Surrogate-model predictions

According to surrogate DFT-HSE06, a Li–H defect pair (Li_{Al}–H_{i}) in α-alumina (space group No. 167) (remark: shallow levels aren't counted) has a charge-state transition level (−1/0) under the CBM of 6.96 eV.

According to ML-predicted DFT-HSE06, a F–N defect pair (F_{i}–N_{i}) in monoclinic hafnium oxide (space group No. 14) (remark: shallow levels aren't counted) has a charge-state transition level (−2/0) under the CBM of 2.73 eV.

At the surrogate DFT-HSE06 level, a N–O defect pair (N_{Sb}–O_{Sb}) in zinc-blende gallium antimonide (space group No. 216) (remark: shallow levels aren't counted) shows a charge-state transition level (0/+1) under the CBM of 0.42 eV.

According to estimated DFT-HSE06, Cl on As's site next to interstitial O in zinc-blende GaAs (space group F-43m) (remark: shallow levels aren't counted) has a charge-state transition level (0/+2) under the CBM of 0.43 eV.

According to ML-estimated DFT-HSE06, a sodium interstitial neighboring a sodium atom occupying a scandium lattice site in bixbyite Sc₂O₃ (remark: shallow levels aren't counted) has a charge-state transition level (−1/+1) under the CBM of 4.87 eV.

According to estimated DFT-HSE06, a N–Zr defect pair (N_{O}–Zr_{i}) in monoclinic ordered Hf0.5Zr0.5O2 (space group No. 7) (ordered arrangement of the alloy atoms) (remark: shallow levels aren't counted) has a charge-state transition level (−1/+1) under the CBM of 0.97 eV.